A machine-learned model estimated all of the following values to approximate the stated functional; they are not calculations or measurements. Some random noise has been added.

The estimated HSE06 result for the pairing energy (neutral defects, positive means attraction) of a defect pair of a substitutional Si impurity at the Sn site and a substitutional Cr impurity at the Sn site (SiSn–CrSn) in α-SnO (P4/nmm) is -0.01 eV.
As for a pair made of the N interstitial and Te incorporated on the O sublattice in o-HfO$_{2}$ (No. 29), the binding energy of the complex (neutral defects, energy released on pairing) with estimated HSE06 comes out at about 1.4 eV.
With estimated HSE06, the E_b for neutral defects (energy released on pairing) for Zr on W's site next to interstitial Ta in 2H-WS2 (P63/mmc) is about 1.68 eV.
For B on Be's site next to interstitial Zr in wurtzite BeO (P63mc), estimated HSE06 gives the binding energy of the complex (positive means attraction) for neutral pair from neutral constituents as 0.7 eV.
For Se on O's site next to interstitial vanadium in wurtzite ZnO (P63mc), the E_bind (energy cost of separating the pair) for neutral defects expected from estimated HSE06 is about -0.36 eV.
We report the estimated HSE06 pairing energy (neutral pair from neutral constituents, positive = bound) for the Ga_Ti–Zn_Ti pair in anatase TiO2 as -0.18 eV.
Next is the Mn_{i}–C_{O} center in A-La2O3, where estimated HSE06 puts the complex binding energy (positive if bound) for neutral pair from neutral constituents at about 5.4 eV.
Density functional theory with estimated HSE06 puts the binding energy Eb (isolated defects minus complex) for neutral pair from neutral constituents for a pair made of a B dopant on a Ga site and a N dopant on a Sb site in zincblende gallium(III) antimonide at 0.25 eV.
